Estimated by a model fitted to DFT

Compound	Symmetry	Case	Theory	Remark	Result
wurtzite AlN	-	C interstitial in the first coordination shell of the Ge_Al substitutional defect	ML-predicted HSE06	shallow levels aren't counted	distance of the +1/0 level below the conduction band 2.71 eV
bixbyite Y2O3	-	Li on Y's site next to Sc on Y's site	estimated HSE06	shallow levels aren't counted	+1/0 transition level relative to the CBM (downward) 4.8 eV
alpha-quartz GeO2	P3121	Mg on Ge's site next to Te on O's site	estimated HSE06	shallow levels aren't counted	transition level below conduction band (-1/-2) 1.28 eV
monoclinic ZrO2	P21/c	V_O-Li_i pair	surrogate HSE06	shallow levels aren't counted	+1/0 thermodynamic level below the CBM 0.64 eV
low quartz (SiO2)	-	P_Si-Se_O complex	ML-HSE06	shallow levels aren't counted	transition level below conduction band (+1/-1) 2.27 eV
zinc-blende GaAs	-	Ag on Ga's site next to Si on As's site	ML-estimated HSE06	shallow levels aren't counted	distance of the 0/-1 level below the conduction band 1.3 eV
beta-Si3N4	-	Zr on the Si sublattice with substitutional Y on the Si site as its nearest neighbour	surrogate HSE06	shallow levels aren't counted	E_C − ε(+1/0) 5.46 eV
diamond cubic Si	-	Mn atom at an interstitial site paired with a Mn atom at an interstitial site	surrogate HSE06	shallow levels aren't counted	+1/0 level below the conduction band minimum 0.27 eV
HfZrO4	Pc	extra N atom between lattice sites paired with a single Sb atom replacing Hf at nearest-neighbour distance, an ordered alloy	ML-HSE06	shallow levels aren't counted	distance of the +3/+2 level below the conduction band 3.84 eV
bulk 2H-MoS2	-	Mg_Mo-Zr_Mo pair	estimated HSE06	shallow levels aren't counted	-1/-2 thermodynamic level below the CBM 1.18 eV
HfO2	Pca21	Re_Hf-Zr_Hf pair	ML-estimated HSE06	shallow levels aren't counted	depth of the -4/-5 level below the CBM 0.29 eV
hexagonal La2O3	-	nearest-neighbour configuration of Al at a site normally held by La and the W-on-La substitution	estimated HSE06	shallow levels aren't counted	energy of the +4/+3 transition below the conduction band bottom 5.04 eV